Estimated by a model fitted to DFT

* P63/mmc V2AlC(0001) on P63/mmc BaAgSb(10-10): ML-estimated r2SCAN+rVV10 (remark: this method failed a lab check: work of separation) work of separation 1.75 J m-2
* P21/m NbSe3(10-1) on Pnma PtSi(100): ML-estimated r2SCAN+rVV10 work of separation 0.69 J m-2
* Pnma MoGe2(001) on Fm-3m Co2MnGa(110): ML-estimated r2SCAN+rVV10 work of separation 3.41 J m-2
* Cu(001)/Co2Si-structured Ni2Si(101) stack: ML-estimated r2SCAN+rVV10 (remark: this method has passed no lab check, and failed one on pairs that react) work of separation 3.42 J m-2
* Fm-3m TiC(100) on Pm-3m TmAu(111): ML-estimated r2SCAN+rVV10 work of separation 2.23 J m-2
* Ca(111)/tungsten carbide-structured MoC(10−11) stack: ML-estimated r2SCAN+rVV10 (remark: this method has passed no lab check, and failed one on pairs that react) work of separation 2.35 J m-2
* Pm-3m Sr3SnO(100) on Pm-3n Mo3Si(100): ML-estimated r2SCAN+rVV10 work of separation 2.54 J m-2
* P6/mmm ThIr5(0001) on P63/mmc WB2(0001): ML-estimated r2SCAN+rVV10 work of separation 6.83 J m-2
* I4/m Zr5Te4(110) on Cmcm InI(001): ML-estimated r2SCAN+rVV10 (remark: this method failed a lab check: work of separation) work of separation 0.5 J m-2
* Pm-3m TbZn(110) on P-3m1 SrMg2N2(0001): ML-estimated r2SCAN+rVV10 (remark: this method failed a lab check: work of separation) work of separation 1.48 J m-2
* Fm-3m Ni(100) on Pbcn V2C(110): ML-estimated r2SCAN+rVV10 work of separation 5 J m-2
* P6/mmm YGa2(11-20) on Cmce LaOS(110): ML-estimated r2SCAN+rVV10 (remark: this method failed a lab check: work of separation) work of separation 1.67 J m-2
* Pm-3m ThTe(110) on Pmmn Cu3Sn(100): ML-estimated r2SCAN+rVV10 work of separation 1.69 J m-2
* Fm-3m Co2MnSi(211) on Fm-3m Rb2O(111): ML-estimated r2SCAN+rVV10 (remark: this method failed a lab check: work of separation) work of separation 0.68 J m-2
* Fd-3m LaRh2(111) on Pm-3m PdCu3(111): ML-estimated r2SCAN+rVV10 work of separation 2.91 J m-2
* Pm-3m NbRh3(100) on Cc Cu2GeSe3(010): ML-estimated r2SCAN+rVV10 (remark: this method failed a lab check: work of separation) work of separation 2.68 J m-2